Machine-learning estimates, not calculations

{"formula": "tetragonal Nb3Si (100)/tetragonal Pd4Se (001) junction", "xc": "surrogate r²SCAN+rVV10", "W_sep [J m-2]": 4.86}
{"formula": "Cmcm Pd3S(110) on P-3m1 SnS2(0001)", "xc": "surrogate r²SCAN+rVV10", "remark": "this method failed a lab check: work of separation", "W_sep [J m-2]": 1.08}
{"formula": "TiSi2 (010) (Fddd)/orthorhombic IrSi (101) junction", "xc": "surrogate r²SCAN+rVV10", "W_sep [J m-2]": 3.13}
{"formula": "P-3m1 Ta2C(0001) on Im-3m Cr(111)", "xc": "surrogate r²SCAN+rVV10", "W_sep [J m-2]": 3.93}
{"formula": "trigonal Ti6O (0001)/cubic GeTe (111) junction", "xc": "surrogate r²SCAN+rVV10", "remark": "this method failed a lab check: work of separation", "W_sep [J m-2]": 2.77}
{"formula": "P63/mmc CuAlO2(10-10) on I4/mmm Sr2TiO4(001)", "xc": "surrogate r²SCAN+rVV10", "W_sep [J m-2]": 0.61}
{"formula": "hexagonal Ho (0001)/palmierite-type Sr3V2O8 (0001) junction", "xc": "surrogate r²SCAN+rVV10", "remark": "this method failed a lab check: work of separation", "W_sep [J m-2]": 1.32}
{"formula": "rhombohedral NiS (10-11)/rhombohedral NaErS2 (10-14) junction", "xc": "surrogate r²SCAN+rVV10", "remark": "this method failed a lab check: work of separation", "W_sep [J m-2]": 0.66}
{"formula": "tetragonal MnIr (112)/tetragonal Pt3Ge (101) junction", "xc": "surrogate r²SCAN+rVV10", "W_sep [J m-2]": 3.87}
{"formula": "antifluorite Ir2P (111)/cubic V3Ge (100) junction", "xc": "surrogate r²SCAN+rVV10", "W_sep [J m-2]": 4.65}
{"formula": "cubic PbTe (110)/tetragonal Cu2ZnGeS4 (110) junction", "xc": "surrogate r²SCAN+rVV10", "W_sep [J m-2]": 0.48}
{"formula": "columbite CaNb2O6 (010)/cubic BeSe (100) junction", "xc": "surrogate r²SCAN+rVV10", "W_sep [J m-2]": 1.56}
{"formula": "Fm-3m Pd(110) on P-3m1 Ni2In3(01-11)", "xc": "surrogate r²SCAN+rVV10", "W_sep [J m-2]": 3.58}
{"formula": "cubic Rb2PbCl6 (111)/InSe (0001) (P63/mmc) junction", "xc": "surrogate r²SCAN+rVV10", "W_sep [J m-2]": 0.22}
{"formula": "benitoite-type BaTiSi3O9 (0001)/rhombohedral MgPSe3 (0001) junction", "xc": "surrogate r²SCAN+rVV10", "W_sep [J m-2]": 0.34}
{"formula": "Heusler Co2MnGe (110)/cubic LaRh2 (110) junction", "xc": "surrogate r²SCAN+rVV10", "W_sep [J m-2]": 3.5}
{"formula": "P-6m2 MoC(10-11) on Fm-3m Rb2Te(111)", "xc": "surrogate r²SCAN+rVV10", "remark": "this method failed a lab check: work of separation", "W_sep [J m-2]": 0.57}
{"formula": "hexagonal Tc (0001)/bcc Ta (110) junction", "xc": "surrogate r²SCAN+rVV10", "W_sep [J m-2]": 5.29}
{"formula": "film of La (111) on Pb-terminated PbTiO3 (100)", "xc": "surrogate r²SCAN+rVV10", "remark": "this method failed a lab check: a work of adhesion's change between two substrates", "W_sep [J m-2]": 1.42}
{"formula": "cubic LuRh2 (111)/fcc Au (111) junction", "xc": "surrogate r²SCAN+rVV10", "W_sep [J m-2]": 3.3}
{"formula": "P63/mmc NbSe2(0001) on Immm LiC(112)", "xc": "surrogate r²SCAN+rVV10", "remark": "this method failed a lab check: work of separation", "W_sep [J m-2]": 0.4}
{"formula": "fcc Ni (111)/cubic AlP (110) junction", "xc": "surrogate r²SCAN+rVV10", "remark": "this method failed a lab check: work of separation", "W_sep [J m-2]": 2.51}
{"formula": "bcc Ta (111)/hexagonal MoTe2 (0001) junction", "xc": "surrogate r²SCAN+rVV10", "remark": "this method failed a lab check: work of separation", "W_sep [J m-2]": 1.42}
{"formula": "trigonal HfTe2 (0001)/α-SrBr2 (100) junction", "xc": "surrogate r²SCAN+rVV10", "remark": "this method failed a lab check: work of separation", "W_sep [J m-2]": 0.26}